# Surrogate-model predictions for materials that may not exist (not calculations)

Compound; Space group; Case; Functional; Result
cadmium hydroxyfluoride; P6_3mc, #186; -; ML-r²SCAN+rVV10 and r²SCAN; maximum longitudinal piezoelectric voltage coefficient 251 mV m/N
La2GeS5; C2/c, #15; -; ML-HSE06; electronic polarisability 29.5 Å³ per formula unit
CoMg6CuO8; P4/mmm, #123; -; ML-r²SCAN+U; wavelength at the reflectance minimum 581 nm
Sr6N2Se3; R-3c, #167; -; ML-r²SCAN; conduction-band density-of-states effective mass 0.267 mₑ
W3MoSn2Ti6Se28; P-3m1, #164; -; ML-r²SCAN+rVV10; unsigned degree of spin polarisation at EF 4.8 %
cesium nickel fluoride; Pm-3m, #221; (110) surface plane, from the bulk band edges; ML-HSE06; conduction band minimum below the vacuum level 2.65 eV
Zr2La2Rb2O; I4/mmm, #139; -; ML-r²SCAN+rVV10; bulk-to-shear modulus ratio 1.70
CuPt2Ca3; Pnma, #62; -; ML-r²SCAN; real permittivity ε′ at 633 nm -2.1
PbLiCsF6; P312, #149; -; ML-r²SCAN; splitting of the top two valence bands 0.005 eV
Pb9Sn6Sr5Se20; I4/mmm, #139; -; ML-r²SCAN and r²SCAN+rVV10; maximum polar LO phonon wavenumber 180 cm-1
Ca10Y14Zn7Ni2; I4/mmm; -; ML-r²SCAN; resistivity × MFP, worst axis 71 ×10⁻¹⁶ Ω m²
rhombohedral europium oxyfluoride; -; -; ML-r²SCAN; frequency of the uppermost LO branch as q → 0 543 cm-1